| crystal | symmetry | method | electron-phonon resistivity at 300 K [μΩ·cm] |
|---|---|---|---|
| Sc₃Fe₈Zn | Pmmm, no. 47 | ML-GGA-PBEsol | 41.0 |
| Na₄Ca₂N | P-3m1, no. 164 | ML-r²SCAN | 5.5 |
| Al4SnBiB4As6 | I4mm | ML-GGA-PBEsol | 18.2 |
| UPdIn₂ | Cmcm, no. 63 | ML-GGA-PBEsol | 77 |
| Au2HfAl | P-6m2 | ML-r²SCAN | 37.4 |
| Ta2OsC3 | P-62m | ML-GGA-PBEsol | 36.9 |
| TaAlSnGe | R3m, no. 160 | ML-r²SCAN | 33.5 |
| ZrFe₃Ge₂ | P6/mmm, no. 191 | ML-GGA-PBEsol | 97 |